# A fitted model's guesses for possibly hypothetical materials (not calculations)

Calculations on Sr<sub>3</sub>TaAs<sub>3</sub>O [Pnma] with ML-r2SCAN+rVV10 yield a highest LO phonon frequency at Γ of 696 cm-1.
Calculations on Ba<sub>2</sub>CaCuIn<sub>2</sub>F<sub>14</sub> [C2/c] with ML-r2SCAN yield a highest LO phonon frequency at Γ of 546 cm-1.
With ML-r2SCAN+U+rVV10, we obtain for ScBr3 [R-3] a highest LO phonon frequency at Γ of 320 cm-1.
With ML-r2SCAN+rVV10, we obtain for TiHPO<sub>4</sub> [P2<sub>1</sub>/c] a highest LO phonon frequency at Γ of 2951 cm-1.
With ML-r2SCAN, we obtain for Be<sub>4</sub>Zn<sub>6</sub>Ge<sub>10</sub>As<sub>15</sub>P<sub>5</sub> [C2] a highest LO phonon frequency at Γ of 540 cm-1.
With ML-r2SCAN, we obtain for Pr<sub>3</sub>Si<sub>2</sub>O<sub>7</sub>F<sub>3</sub> [P2<sub>1</sub>] a highest LO phonon frequency at Γ of 1048 cm-1.
Calculations on Sr<sub>3</sub>AlN<sub>3</sub> [Cmce] with ML-r2SCAN yield a highest LO phonon frequency at Γ of 711 cm-1.
Calculations on NbPaO<sub>5</sub> [C2/c] with ML-r2SCAN yield a highest LO phonon frequency at Γ of 896 cm-1.
Calculations on sodium hexafluorocobaltate(III) (Na<sub>3</sub>CoF<sub>6</sub>) [P2<sub>1</sub>/c] with ML-r2SCAN+U yield a highest LO phonon frequency at Γ of 579 cm-1.
With ML-r2SCAN, we obtain for BaGd<sub>2</sub>O<sub>4</sub> [Ama2] a highest LO phonon frequency at Γ of 572 cm-1.
Calculations on Mg<sub>2</sub>Ta<sub>2</sub>Al<sub>4</sub>Pd<sub>3</sub>S<sub>16</sub> [P1] with ML-r2SCAN yield a highest LO phonon frequency at Γ of 493 cm-1.
Calculations on SiSb [Cmc21] with ML-r2SCAN+rVV10 yield a highest LO phonon frequency at Γ of 449 cm-1.
With ML-r2SCAN+rVV10, we obtain for Bi<sub>2</sub>HF<sub>12</sub> [P-1] a highest LO phonon frequency at Γ of 2526 cm-1.
With ML-r2SCAN+rVV10, we obtain for GaFePS [P3m1] a highest LO phonon frequency at Γ of 413 cm-1.
Calculations on Ag<sub>2</sub>GeCl<sub>6</sub> [P2<sub>1</sub>/c] with ML-r2SCAN yield a highest LO phonon frequency at Γ of 349 cm-1.
Calculations on Ag<sub>2</sub>MgSiSe<sub>2</sub>S<sub>2</sub> [Fmm2] with ML-r2SCAN yield a highest LO phonon frequency at Γ of 501 cm-1.
With ML-r2SCAN, we obtain for Na<sub>3</sub>ScSi<sub>2</sub>O<sub>7</sub> [Pnma] a highest LO phonon frequency at Γ of 1115 cm-1.
Calculations on CaCoTi(PO<sub>4</sub>)<sub>3</sub> [R3m] with ML-r2SCAN+U yield a highest LO phonon frequency at Γ of 1239 cm-1.
With ML-r2SCAN, we obtain for EuF2 [Pna21] a highest LO phonon frequency at Γ of 399 cm-1.
Calculations on cubic perovskite thallium manganese fluoride with ML-r2SCAN+U yield a highest LO phonon frequency at Γ of 447 cm-1.
Calculations on Lu<sub>4</sub>In<sub>2</sub>O<sub>9</sub> [P-3c1] with ML-r2SCAN yield a highest LO phonon frequency at Γ of 632 cm-1.
Calculations on Y2In2CuB2Se5S5 [P-421m] with ML-r2SCAN yield a highest LO phonon frequency at Γ of 724 cm-1.
With ML-r2SCAN, we obtain for SrBe<sub>2</sub>Ga<sub>2</sub>N<sub>4</sub> [Cm] a highest LO phonon frequency at Γ of 932 cm-1.
With ML-r2SCAN+rVV10, we obtain for RbTmS<sub>2</sub> [R-3m] a highest LO phonon frequency at Γ of 302 cm-1.